| crystal | theory | remark | formation energy relative to the pure elements [eV per atom] |
|---|---|---|---|
| non-crystalline gallium yttrium oxide (Ga₀.₈Y₀.₂O₁.₅) | ML-r2SCAN+rVV10 | a learned potential made the glass | -2.4 |